{"formula": "AlAs(110) with a DyCl3(010) overlayer", "xc": "ML-r2SCAN+rVV10 with HSE06 band edges", "remark": "4f levels left out", "valence band offset ΔEv (positive if lower in AlAs) [eV]": -2.91}
{"formula": "BaTe(100) with a NiO(100) overlayer", "xc": "ML-r2SCAN+rVV10 with HSE06 band edges", "valence band offset ΔEv (positive if lower in BaTe) [eV]": -0.82}
{"formula": "MgF2(101) with a Cs2HgO2(110) overlayer", "xc": "ML-r2SCAN+rVV10 with HSE06 band edges", "valence band offset ΔEv (positive if lower in MgF2) [eV]": 4.31}
{"formula": "Fm-3m ZrO2(111) on Pnma TlAgTe(100)", "xc": "ML-r2SCAN+rVV10 with HSE06 band edges", "valence band offset ΔEv (positive if lower in TlAgTe) [eV]": -3.63}
{"formula": "RbLaS2(10-14) with a MnO(100) overlayer", "xc": "ML-r2SCAN+rVV10 with HSE06 band edges", "valence band offset ΔEv (positive if lower in RbLaS2) [eV]": 0.59}
{"formula": "LiF(100) with a Ca2SnO4(101) overlayer", "xc": "ML-r2SCAN+rVV10 with HSE06 band edges", "valence band offset ΔEv (positive if lower in LiF) [eV]": 2.98}
{"formula": "Fm-3m KBr(110) on P-421m BaSe3(101), fit 2", "xc": "ML-r2SCAN+rVV10 with HSE06 band edges", "valence band offset ΔEv (positive if lower in BaSe3) [eV]": -1.87}
{"formula": "V2O5(001) with a CdTe(111)B overlayer", "xc": "ML-r2SCAN+rVV10 with HSE06 band edges", "valence band offset ΔEv (positive if lower in V2O5) [eV]": 2.44}
{"formula": "InSe(0001) (P6_3/mmc) with a NaHF2(01-12) overlayer", "xc": "ML-r2SCAN+rVV10 with HSE06 band edges", "valence band offset ΔEv (positive if lower in InSe) [eV]": -4.25}
{"formula": "La2O2Te(102) with a Sr2TiO4(001) overlayer", "xc": "ML-r2SCAN+rVV10 with HSE06 band edges", "valence band offset ΔEv (positive if lower in La2O2Te) [eV]": -2.31}
{"formula": "MgGeP2(110) with a SiC2N4(110) overlayer", "xc": "ML-r2SCAN+rVV10 with HSE06 band edges", "valence band offset ΔEv (positive if lower in MgGeP2) [eV]": -1.71}
{"formula": "BaCu2O2(001) with a Nd2O2Se(0001) overlayer", "xc": "ML-r2SCAN+rVV10 with HSE06 band edges", "remark": "4f levels left out", "valence band offset ΔEv (positive if lower in BaCu2O2) [eV]": 0.30}
{"formula": "InP(110) with a K2Se(110) overlayer", "xc": "ML-r2SCAN+rVV10 with HSE06 band edges", "valence band offset ΔEv (positive if lower in InP) [eV]": -1.09}
{"formula": "InGaAs2(001) [zincblende (100)] with a CuAlSe2(110) overlayer", "xc": "ML-r2SCAN+rVV10 with HSE06 band edges", "valence band offset ΔEv (positive if lower in InGaAs2) [eV]": -0.76}
{"formula": "Ba2ZrO4(001) with a BaHfN2(001) overlayer", "xc": "ML-r2SCAN+rVV10 with HSE06 band edges", "valence band offset ΔEv (positive if lower in Ba2ZrO4) [eV]": 2.12}
{"formula": "TiO2(100) (P4_2/mnm) with a BaTe(100) overlayer", "xc": "ML-r2SCAN+rVV10 with HSE06 band edges", "valence band offset ΔEv (positive if lower in TiO2) [eV]": 2.69}